Predictions of a model fitted to DFT for real and hypothetical materials (not calculations)

Crystal	Space group	System	Functional	Remark	Result
BaCaOx glass (Ba:Ca = 90:10)	-	-	ML-r2SCAN+rVV10	a learned potential made the glass	volumetric mass density 5.3 g/cc
Cs5AcMo4O16	C2/c, #15	-	ML-r²SCAN	-	effective mass of electrons 8 m0
barium yttrium oxide	Pnma, #62	F_O	ML-HSE	further charges may be stable	(1+/0) CTL above the VBM 4.9 eV
C8H8Br4	P21/c, #14	-	ML-HSE	-	estimated bandgap energy 4.5 eV
Ti2NAu3	Pmmn, #59	-	ML-r²SCAN	-	resistivity ρ at 300 K 36 μΩ-cm
ZrNb2Ni9	R-3m, #166	-	ML-r²SCAN	-	ωp 2.5 eV
Ca3AuGe3 (1 0 1)	Pnnm, #58	-	ML-r²SCAN	-	work function φ 2.9 eV
Cr8Te3Se6S3	Cmc21, #36	-	ML-r2SCAN+rVV10	-	ΔEf -0.8 eV atom⁻¹
CaCr6Te13O36	P3	-	ML-HSE	-	estimated bandgap energy 3.7 eV
CsCuHfS3	P-1, #2	Au_i, Δμ at the growth limit of lowest defect ΔHf	ML-r2SCAN with HSE06 band edges	further charges may be stable	defect formation enthalpy with the Fermi energy at midgap 1.5 eV
CuZn (110)/CaO (110)	-	-	ML-r2SCAN+rVV10 with HSE06 band edges	-	n-type barrier height 2.1 eV
MgScGaN	P4/nmm, #129	-	ML-r²SCAN	-	ωp 5.0 eV
Be4Te3S	R3m	-	ML-r²SCAN	-	isotropic average of the lattice thermal conductivity tensor at 300 K without isotopic disorder (phonon Boltzmann equation, r2SCAN meta-GGA) 46 W m-1 K-1
In2SiTe5	C2/c, #15	-	ML-r²SCAN	-	high-frequency dielectric constant 9
V15CoMo2As15	I4/m, #87	-	ML-r²SCAN	without LO-TO splitting	maximum zone-center phonon frequency (no LO-TO splitting) 327 cm-1
Au3Zn/diamond (001)	-	-	ML-r²SCAN	-	interfacial energy 4.4 J/m2
Fe in the W matrix (T = 500 K)	-	-	ML-r²SCAN	-	GB segregation free energy -0.9 eV
YMgZn4 (3 3 1)	F-43m, #216	-	ML-r²SCAN	-	surface formation energy 1.2 J/m2
V2Rh5Ga (0 1 2)	Fmmm, #69	-	ML-r²SCAN	-	work function φ 4.7 eV
YMgZn6	Amm2, #38	-	ML-r²SCAN	-	modulus of rigidity 31 GPa
Sc5SbTe5	C2/m, #12	-	ML-HSE	-	estimated bandgap energy 0.0 eV
PdGaSn	P4/nmm, #129	-	ML-r²SCAN	-	resistivity ρ at 300 K 15 μΩ-cm
Ce (001)/Nb2O5 (111)	-	-	ML-r2SCAN+rVV10	this method failed a lab check	reversible work per unit area to separate the interface into two free surfaces 2.6 J/m2
Sb0.42Se0.32Ga0.26 glass	-	-	ML-r2SCAN+rVV10	a learned potential made the glass	volumetric mass density 5.5 g/cc
caesium fluoride	Fm-3m, #225	-	ML-HSE06, on the structure from r2SCAN+rVV10	-	electronic contribution to the relative permittivity at the HSE06 level 2.2
AlP/In0.25Al0.625Ga0.125As0.75P0.25 heterostructure on a (110) GaP substrate	-	-	ML-HSE06 + spin-orbit coupling	this method failed a lab check	valence band offset (AlP relative to In0.25Al0.625Ga0.125As0.75P0.25) -1.0 eV
amorphous Sc0.7Zn0.3O1.35 on Si	-	-	ML-r2SCAN with hybrid band edges	a learned potential made the glass; this method failed a lab check	conduction band discontinuity (Sc0.7Zn0.3O1.35 relative to Si) 1.2 eV
Ag8BiRh7S16	Cm, #8	V_Rh	ML-HSE	further charges may be stable	(0/1-) CTL above the VBM 0.5 eV
Sr3B2Te6	R-3c, #167	-	ML-HSE	-	estimated bandgap energy 2.3 eV
YMn2AgC	Cmcm	-	ML-GGA-PBEsol	-	bulk modulus B0 135 GPa
Li2Mg2CuAgSn2S8	C2, #5	-	ML-r²SCAN	-	modulus of rigidity 19 GPa
IrPt on amorphous ZrO2 with 7 O/nm² between them	-	-	ML-r²SCAN	a learned potential made the glass; this method failed a lab check	WF_eff 6.1 eV